Surrogate-model predictions

* alpha-aluminium oxide, interstitial sodium complexed with interstitial oxygen (Na_i–O_i): ML-predicted hybrid DFT (HSE06) pairing energy for Na_i^+ + O_i^2- ⇌ (Na_i–O_i)^- (positive = bound) 1.4 eV